Surrogate-model predictions

## silicon, Sb on Si's site next to interstitial Co
surrogate HSE06 results
remark: shallow levels aren't counted
location of ε(+2/+1) above the valence band edge: 0.74 eV